SnBr2 (Pbca)
functional: ML-r2SCAN+rVV10
formation enthalpy with spin-orbit coupling: -0.8 eV atom⁻¹

orthorhombic Y₂USe₅ (Pnma, orthorhombic)
functional: ML-r2SCAN+rVV10
formation enthalpy with spin-orbit coupling: -2.0 eV atom⁻¹

YInBiPt (P4/nbm)
functional: ML-DFT-r2SCAN
formation enthalpy with spin-orbit coupling: -0.7 eV atom⁻¹

triclinic AlSeCl₇ (P1, triclinic)
functional: ML-r2SCAN+rVV10
formation enthalpy with spin-orbit coupling: -1.1 eV atom⁻¹

orthorhombic HfCrIn₂ (Pnma, orthorhombic)
functional: ML-DFT-r2SCAN
formation enthalpy with spin-orbit coupling: -0.1 eV atom⁻¹

tetragonal Mg₂Pd₉Ag (P4/mmm, tetragonal)
functional: ML-DFT-r2SCAN
formation enthalpy with spin-orbit coupling: -0.3 eV atom⁻¹

Nd5AgTe4 (Immm)
functional: ML-r2SCAN+rVV10
formation enthalpy with spin-orbit coupling: -1.4 eV atom⁻¹

monoclinic C₁₀H₂I₂O₂S₂ (P2₁/c, monoclinic)
functional: ML-r2SCAN+rVV10
formation enthalpy with spin-orbit coupling: 0.1 eV atom⁻¹

monoclinic ordered TeBr₀.₅Cl₀.₅ (C2/m, monoclinic)
functional: ML-r2SCAN+rVV10
formation enthalpy with spin-orbit coupling: -0.4 eV atom⁻¹

tetragonal Ti₈Pt₃Ag (P4/mmm, tetragonal)
functional: ML-DFT-r2SCAN
formation enthalpy with spin-orbit coupling: -0.6 eV atom⁻¹

orthorhombic Sc₄PdSnO (Cmcm, orthorhombic)
functional: ML-DFT-r2SCAN
formation enthalpy with spin-orbit coupling: -1.4 eV atom⁻¹

BaAgAu2Ga (I-4m2)
functional: ML-DFT-r2SCAN
formation enthalpy with spin-orbit coupling: -0.5 eV atom⁻¹

orthorhombic Zr₃NiY₂ZnAl₂ (Amm2, orthorhombic)
functional: ML-DFT-r2SCAN
formation enthalpy with spin-orbit coupling: -0.4 eV atom⁻¹

orthorhombic Ce₆AuZr₅ (Immm, orthorhombic)
functional: ML-DFT-r2SCAN
formation enthalpy with spin-orbit coupling: 0.0 eV atom⁻¹

tetragonal BaIrAgGa₂ (P4/mmm, tetragonal)
functional: ML-DFT-r2SCAN
formation enthalpy with spin-orbit coupling: -0.5 eV atom⁻¹

NbFeCrPt (Pmmm)
functional: ML-DFT-r2SCAN
formation enthalpy with spin-orbit coupling: -0.2 eV atom⁻¹

RaHfSi2O7 (C2)
functional: ML-DFT-r2SCAN
formation enthalpy with spin-orbit coupling: -3.3 eV atom⁻¹

hexagonal ordered K₀.₂₅Na₀.₇₅ZnBr₃ (P6₃/mmc, hexagonal)
functional: ML-r2SCAN+rVV10
formation enthalpy with spin-orbit coupling: -1.3 eV atom⁻¹

triclinic Sr₈Au₂P (P-1, triclinic)
functional: ML-DFT-r2SCAN
formation enthalpy with spin-orbit coupling: -0.5 eV atom⁻¹

rhombohedral Th₂H₂TeSe₂ (R-3m, rhombohedral)
functional: ML-r2SCAN+rVV10
formation enthalpy with spin-orbit coupling: -1.5 eV atom⁻¹

trigonal Ba₃In₂SnO₉ (P-3m1, trigonal)
functional: ML-r2SCAN+U
formation enthalpy with spin-orbit coupling: -2.2 eV atom⁻¹

hexagonal Hf₂MoSn (P6₃cm, hexagonal)
functional: ML-DFT-r2SCAN
formation enthalpy with spin-orbit coupling: -0.3 eV atom⁻¹

tetragonal V₅W₂Zn (I4/mmm, tetragonal)
functional: ML-DFT-r2SCAN
formation enthalpy with spin-orbit coupling: 0.0 eV atom⁻¹

monoclinic Ba₂CaCoAg₅Sn₈ (Pm, monoclinic)
functional: ML-DFT-r2SCAN
formation enthalpy with spin-orbit coupling: -0.3 eV atom⁻¹